These calculated values have been blurred a little, so none is exact

- α-Al2O3 (space group R-3c), Cl on O's site next to La on Al's site: approximate HSE complex binding energy (positive means attraction) for Fermi energy at the valence band edge 0.29 eV
- GaN, (Fe_Ga + Al_Ga) complex: approximate HSE trap level Et − Ev (-1/0) 2.8 eV